ML-DFT-r2SCAN gives melt-quenched amorphous Ge–S (10 at.% Ge and 90 at.% S) (remark: a learned potential made the glass) a static dielectric constant of 4.88.

ML-DFT-r2SCAN gives a-Ni0.88Hf0.05P0.07 (remark: a learned potential made the glass) a density of 9.37 g/cm³.

ML-r2SCAN+U gives a neutral O vacancy in HgIn2O4 [C2/m] (O-rich) a formation energy of 2.40 eV.

ML-DFT-r2SCAN gives Zr3Nb3Ru10Ti4 [Amm2] a formation energy of -0.60 eV/atom.

ML-r2SCAN+U+rVV10 predicts that Mn2Cs3I7 [I4/mmm, tetragonal] has an electron effective mass of 0.82 m_e.

an ML model of a dielectric-dependent hybrid with spin–orbit coupling predicts that Sr0.5Pb0.5Zr0.75Hf0.25O3/Ca0.5Pb0.5ZrO3 on NdScO3(001) (remark: this method failed a lab check) has a hole barrier from the first layer into the second of -0.23 eV.

ML-DFT-HSE06 predicts that PtCu3P2 [C2/m] has a predicted band gap of 0.00 eV.

ML-DFT-r2SCAN predicts that Sn2MgO5 [Cc, monoclinic] has a formation energy of -2.11 eV/atom.

ML-r2SCAN+rVV10 predicts that hexagonal CdS(10-10) deposited on cubic Ge(100), lattice match 3 (remark: this method failed a lab check) has a work of separation of 0.95 J/m².

ML-DFT-r2SCAN gives a crystalline Re3Ti gate electrode on a-Al2O3 (remark: a learned potential made the glass; this method failed a lab check) an effective work function of 4.45 eV.

ML-r2SCAN+rVV10 predicts that InK3As2 [Ibam, orthorhombic] has a predicted band gap of 0.89 eV.

ML-r2SCAN+U gives the (210) facet of yttrium indium oxide [Pnma, orthorhombic] (from the bulk band edges) an ionization potential of 6.61 eV.

ML-DFT-r2SCAN gives V2MnSc2YAs6 [R-3m, rhombohedral] a bulk modulus of 91 GPa.

ML-r2SCAN+rVV10 predicts that Al(001) on WO2(111) (tugarinovite structure) (remark: this method failed a lab check) has a work of separation of 1.72 J/m².

ML-DFT-r2SCAN predicts that Sn2Zn3TiTe3O18 [P-1, triclinic] has a static dielectric constant of 15.8.

ML-r2SCAN+rVV10 predicts that a Cu(001)/C-terminated Ti3AlC(001) stack (remark: this method failed a lab check) has a work of separation of 3.19 J/m².

ML-r2SCAN+rVV10 gives HfCuKSe2S [Cmcm, orthorhombic] (at 300 kelvin) an isotopically pure lattice thermal conductivity of 2.37 W/(m K).

ML-DFT-r2SCAN predicts that AgCa2N [P-1, triclinic] has a predicted band gap of 0.00 eV.

an ML model of the study of a defect (r2SCAN, against HSE06's band edges) gives interstitial H in InP [F-43m] (remark: further charges may be stable) a defect's formation energy in mid-gap, under the growth that favours it of 1.55 eV.

ML-DFT-r2SCAN gives InCu2Au4Ca [R-3m, rhombohedral] a plasma frequency of 5.95 eV.

ML-DFT-r2SCAN predicts that GePdF4 [P21/c, monoclinic] has an electron effective mass of 4.1 m_e.

ML-DFT-r2SCAN gives AuZnO [R3m] a predicted band gap of 0.00 eV.

ML-DFT-r2SCAN gives amorphous Al61Si29Y10 oxide (remark: a learned potential made the glass) a static dielectric constant of 7.9.

ML-r2SCAN+rVV10 predicts that a neutral vacancy on the H sublattice in C12H16N2O4S [C2, monoclinic] (H-rich regime) has a formation energy of 1.63 eV.